These calculated values have been blurred a little, so none is exact.

The entry for an oxygen divacancy in α-alumina (R-3c) records the approximate DFT-HSE06 (0/1−) defect level above the top of the valence band as 6.69 eV.
With exchange and correlation described by approximate DFT-HSE06, the (1+/0) defect level above the top of the valence band for boron on the silicon site next to a vacancy on the oxygen sublattice in zircon-type hafnium silicate is about 4.84 eV.
We consider the Si/Si0.75Ge0.25(001) heterostructure with Ga replacing an interfacial Ge or Si atom (2D concentration of 1.66×10¹⁴ atoms per cm²) (remark: the alloy is an ordered stand-in), for which the approximate DFT-HSE06 segregation energy from bulk Si0.75Ge0.25 is 0.0 eV.
Q: What is the approximate DFT-HSE06 metastable (7+/6+) defect level above the top of the valence band for carbon on the oxygen site next to nitrogen on the oxygen site in monoclinic hafnium oxide (remark: C_O–N_O(+7) may not be converged; a level of C_O–N_O may be missing)? A: 0.6 eV.
As for diffusion of interstitial gold in cubic calcium fluoride (Fm-3m, fluorite-type, 1- charge state) (remark: In r2SCAN a form with the displaced host atom further from the guest, or the host further rearranged, lies up to 0.6 eV below the lowest compact form; The lowest form's or the saddle's largest moves, in the smaller cell and then in HSE06, add up to over 0.8 Å, so HSE06's value is less sure), the migration energy for two-dimensional diffusion in the (1 1 1) plane with approximate DFT-HSE06 comes out at about 0.16 eV.
The short answer is that the approximate DFT-r2SCAN metastable (1−/2−) defect level above the top of the valence band for indium on the gallium site next to a native oxygen interstitial in beta-gallium oxide (C2/m) is 2.39 eV.
The binding energy (neutral pair from neutral constituents, positive means attraction) that approximate DFT-HSE06 assigns to Al on C's site next to Ge on C's site in C (Fd-3m) is -0.67 eV.
If you need the ΔEv (Hg0.5Zn0.5S relative to ZnSe) for a Zn0.5Hg0.5S/zinc selenide heterostructure, coherently strained to (001)-oriented GaAs, approximate HSE06 + SOC gives about -0.20 eV.
In approximate DFT-HSE06, the metastable (1−/2−) defect level above the top of the valence band associated with gallium on the zirconium site next to nitrogen on the oxygen site in monoclinic zirconia (P21/c) is about 2.51 eV.
Evaluating the (1+/0) defect level below the bottom of the conduction band for silver on the zinc site next to sodium on the zinc site in sphalerite (zinc sulfide) (remark: the host may rearrange around Ag_Zn–Na_Zn(+1)) with approximate DFT-HSE06 gives about 3.38 eV.
For chlorine on the oxygen site next to nitrogen on the oxygen site in zinc oxide, the binding energy (neutral pair from neutral constituents, positive means attraction) expected from approximate DFT-HSE06 is 1.7 eV.
Entry for gallium on the zirconium site next to yttrium on the zirconium site in m-zirconia (remark: the host may rearrange around Ga_Zr–Y_Zr(0)): approximate DFT-HSE06 binding energy (neutral pair from neutral constituents, positive means attraction) = about 2.03 eV.
If approximate DFT-HSE06 is used for diffusion of interstitial gold in tetragonal germanium dioxide (P42/mnm, rutile, 1+ charge state), the resulting [0 0 1] migration barrier is about 0.1 eV.
For a Ga0.8125In0.1875Sb/Ga0.9375Al0.0625Sb heterostructure, coherently strained to (001)-oriented In0.1875Ga0.8125Sb, we find the approximate HSE06 + SOC ΔEc (Al0.0625Ga0.9375Sb relative to In0.1875Ga0.8125Sb) to be about -0.10 eV.
